Machine-learning estimates, not calculations

| formula | method | remark | interfacial work of separation [J/m2] |
|---|---|---|---|
| In(101)–SrF2(110) (fluorite structure) interface | ML-predicted r2SCAN+rVV10 | this method failed a lab check: a work of adhesion's change between two substrates | 0.3 |
| orthorhombic ZrTe5(010)/413 MAX phase AlTi4N3(0001) junction | ML-predicted r2SCAN+rVV10 | - | 2.2 |
| Fm-3m Co(111) on Fm-3m Tl2PtCl6(111) | ML-predicted r2SCAN+rVV10 | this method failed a lab check: work of separation | 1.3 |
| tetragonal Nb5Ge3(110)/L21 Co2FeAl(111) junction | ML-predicted r2SCAN+rVV10 | - | 4.5 |